| Formula | Method | Shortest nearest-neighbour distance across the interface [Å] |
|---|---|---|
| P-6m2 NbN(10-10) on P63mc CdS(10-10) | ML-r2SCAN+rVV10 | 2.39 |
| orthorhombic ZrTe₅(021) on a cubic Ca₃SnO(110) substrate | ML-r2SCAN+rVV10 | 2.88 |
| B2 SmRh(110) on a tetragonal NbP(101) substrate | ML-r2SCAN+rVV10 | 2.33 |
| orthorhombic CrB(010) on a tetragonal FePt(101) substrate | ML-r2SCAN+rVV10 | 2.31 |
| Cm AlGa3N4(010) [wurtzite (11-20)] on P-4m2 InGaSb2(100) [zincblende (110)] | ML-r2SCAN+rVV10 | 2.02 |
| B1 KF(100) on a chalcopyrite CuAlTe₂(110) substrate | ML-r2SCAN+rVV10 | 1.75 |
| orthorhombic IrSi(010) on a rhombohedral HgIn(112̄0) substrate | ML-r2SCAN+rVV10 | 2.63 |
| tetragonal CoPt(100) on a cubic GaSb(110) substrate | ML-r2SCAN+rVV10 | 2.48 |
| trigonal Co₂AlSi₂(011̄1) on a cubic InP(100) substrate | ML-r2SCAN+rVV10 | 2.18 |
| hexagonal MoN(112̄0) on a stannite-type Cu₂CdSnTe₄(001) substrate | ML-r2SCAN+rVV10 | 2.02 |
| rhombohedral TlSbTe₂(0001) on a WC-type ZrTe(101̄0) substrate | ML-r2SCAN+rVV10 | 3.30 |
| rhombohedral Sb₂Te₂Se(0001) on a cubic FeSi(100) substrate | ML-r2SCAN+rVV10 | 2.54 |
| P4/mmm PdHg(111) on Ama2 Sr2SnS4(100) | ML-r2SCAN+rVV10 | 2.44 |
| orthorhombic PbO(100) on an orthorhombic CsCuO(110) substrate | ML-r2SCAN+rVV10 | 3.44 |
| I4/mmm Pa(101) on Pm-3m CsPbCl3(110) | ML-r2SCAN+rVV10 | 2.78 |
| Pnma YScO3(100) on R-3m AgScO2(01-12), fit 2 | ML-r2SCAN+rVV10 | 2.08 |
| Cmcm TaB(001) on R-3m PdCoO2(01-12), fit 2 | ML-r2SCAN+rVV10 | 1.86 |
| rhombohedral RbNdSe₂(0001) on a chalcopyrite CuBS₂(110) substrate | ML-r2SCAN+rVV10 | 3.31 |
| Mn5Si3-type Y₅Si₃(101̄0) on a hexagonal BN(0001) substrate | ML-r2SCAN+rVV10 | 2.83 |
| rutile-type RuO₂(110) on a cubic CaS(100) substrate, coincidence cell 2 | ML-r2SCAN+rVV10 | 2.25 |
| tetragonal SrS₂(112) on a CaGeO₃(112̄0) (R3m) substrate | ML-r2SCAN+rVV10 | 2.33 |
| B3 BeTe(100) on a cubic Ca₃BiN(110) substrate | ML-r2SCAN+rVV10 | 1.67 |
| face-centered cubic Pt(100) on a monoclinic Gd₃BiO₃(001) substrate | ML-r2SCAN+rVV10 | 2.50 |
| CuAu-I-type MnPt(110) on a tetragonal Pd₄S(110) substrate, coincidence cell 4 | ML-r2SCAN+rVV10 | 2.51 |
| B1 LaBi(100) on a ReO3-type ScF₃(110) substrate | ML-r2SCAN+rVV10 | 2.36 |
| 1T-PtTe₂(0001) on a tetragonal AlInP₂(100) [zincblende (110)] substrate | ML-r2SCAN+rVV10 | 2.79 |
| Pm-3m CsCl(110) on P63mc CdS(10-10) | ML-r2SCAN+rVV10 | 2.64 |
| 3C-Ag(100) on a hexagonal MoSe₂(0001) substrate, coincidence cell 2 | ML-r2SCAN+rVV10 | 2.76 |
| P21/c Pd7Se2(100) on Pnma SrHfO3(010) | ML-r2SCAN+rVV10 | 2.15 |
| tetragonal Si₃Ge(112) [diamond structure (110)] on an orthorhombic GeS(001) substrate | ML-r2SCAN+rVV10 | 2.24 |
| cubic GaN(110) on a chalcopyrite MgGeAs₂(110) substrate | ML-r2SCAN+rVV10 | 1.94 |
| hexagonal Hf₅Ge₃(101̄0) on a rhombohedral B(112̄0) substrate | ML-r2SCAN+rVV10 | 2.18 |